Learned estimates of DFT results:

ML-DFT-r2SCAN run on Mg3Zn7Al2 in No. 166 finished: bulk modulus = 72 GPa